Properties predicted by machine learning for known or invented materials.

Calculations on Se₅₄S₃₉Ag₇ glass with ML-r2SCAN with HSE06's shift (remark: a learned potential made the glass; this method failed a lab check) yield a predicted band gap energy by the Tauc method of 1.2 eV.

Calculations on amorphous Al37Si17Te46 with ML-r2SCAN with HSE06's shift (remark: a learned potential made the glass; this method failed a lab check) yield a predicted band gap energy by the Tauc method of 1.4 eV.

Calculations on As₅₉S₄₁ glass with ML-r2SCAN with HSE06's shift (remark: a learned potential made the glass; this method failed a lab check) yield a predicted band gap energy by the Tauc method of 1.6 eV.

With ML-r2SCAN with HSE06's shift, we obtain for ZrO₂-Ta₂O₅-Y₂O₃ glass (23.6 mol% Ta₂O₅ and 3.8 mol% Y₂O₃, balance ZrO₂) (remark: a learned potential made the glass; this method failed a lab check) a predicted band gap energy by the Tauc method of 4.9 eV.